rhombohedral magnesium carbonate in R3m, (01-12) surface plane | ML-r²SCAN | surface energy 0.78 J m⁻²
rhombohedral ZrBiCa2O6 in R3, (02-21) surface plane | ML-r²SCAN | surface energy 0.90 J m⁻²
cubic ZnRhLiSi in F-43m, (110) surface plane | ML-r²SCAN | surface energy 1.09 J m⁻²
tetragonal Ti2HgSrO6 in P42mc, (110) surface plane | ML-r²SCAN | surface energy 1.02 J m⁻²
tetragonal BaCdTe2 in P-4m2, (210) surface plane | ML-r²SCAN | surface energy 0.34 J m⁻²
monoclinic Ni2Au2AsO6 in C2/m, (100) surface plane | ML-r²SCAN | surface energy 0.71 J m⁻²
orthorhombic Ga2Zr5Sb2 in Cmce, (131) surface plane | ML-LDA | surface energy 1.69 J m⁻²
orthorhombic Bi2Sn2Dy2Te4Se in Pmmm, (100) surface plane | ML-r²SCAN | surface energy 0.25 J m⁻²
HfZr in R-3m, (01-15) surface | ML-r²SCAN | surface energy 1.78 J m⁻²
trigonal Ir3RuLa2 in P-3m1, (10-10) surface plane | ML-r²SCAN | surface energy 1.58 J m⁻²
rhombohedral In2Co2Mg3 in R-3m, (01-12) surface plane | ML-r²SCAN | surface energy 0.96 J m⁻²
rhombohedral Au3AsSe4 in R3m, (0001) surface plane | ML-r²SCAN+rVV10 | surface energy 0.21 J m⁻²
Ta3V3Ga8Au8 in Pcca, (010) surface | ML-r²SCAN | surface energy 1.05 J m⁻²
monoclinic Rb2Sb2OF10 in P21/c, (001) surface plane | ML-r²SCAN | surface energy 0.12 J m⁻²
monoclinic ZnCoLa3 in Cm, (112) surface plane | ML-r²SCAN | surface energy 0.76 J m⁻²
orthorhombic lead(IV) oxide in Pbcn, (101) surface plane | ML-r²SCAN+rVV10 | surface energy 1.16 J m⁻²